Neural-network predictions for materials that may not exist.

junction between In₀.₁₈₇₅Al₀.₁₈₇₅Ga₀.₆₂₅P and Al₀.₉₃₇₅Ga₀.₀₆₂₅P, strained to In₀.₀₁₂₅Al₀.₉₈₇₅As (110)
functional: ML-HSE06 with spin–orbit coupling
remark: this method failed a lab check
VBO (first layer − the second layer): 0.37 eV

junction between Al₀.₇₅Ga₀.₂₅As and In₀.₀₆₂₅Ga₀.₉₃₇₅P₀.₆₂₅Sb₀.₃₇₅, strained to In₀.₀₆₂₅Ga₀.₉₃₇₅P (001)
functional: ML-HSE06 with spin–orbit coupling
remark: this method failed a lab check
VBO (first layer − the second layer): -0.83 eV

junction between In₀.₈₇₅Ga₀.₁₂₅As and In₀.₃₁₂₅Ga₀.₆₈₇₅Sb, strained to GaSb (001)
functional: ML-HSE06 with spin–orbit coupling
remark: this method failed a lab check
VBO (first layer − the second layer): -0.64 eV

AlAs0.0625P0.9375/GaP on AlP0.875Sb0.125(001)
functional: ML-HSE06 with spin–orbit coupling
remark: this method failed a lab check
VBO (first layer − the second layer): -0.60 eV

junction between Zn₀.₈₇₅Cd₀.₁₂₅Se and InP, strained to Ge (110)
functional: ML-HSE06 with spin–orbit coupling
remark: this method failed a lab check
VBO (first layer − the second layer): -0.60 eV

AlAs0.5Sb0.5/AlAs on InP(110)
functional: ML-HSE06 with spin–orbit coupling
remark: this method failed a lab check
VBO (first layer − the second layer): 0.42 eV

junction between GaP₀.₃₁₂₅Sb₀.₆₈₇₅ and In₀.₂₅Al₀.₇₅As₀.₈₁₂₅P₀.₁₈₇₅, strained to Hg₀.₂₅Zn₀.₇₅Se (001)
functional: ML-HSE06 with spin–orbit coupling
remark: this method failed a lab check
VBO (first layer − the second layer): 1.09 eV

junction between ZnTe and Al₀.₄₃₇₅Ga₀.₅₆₂₅As₀.₃₁₂₅Sb₀.₆₈₇₅, strained to Al₀.₁₂₅Ga₀.₈₇₅Sb (001)
functional: ML-HSE06 with spin–orbit coupling
remark: this method failed a lab check
VBO (first layer − the second layer): -0.48 eV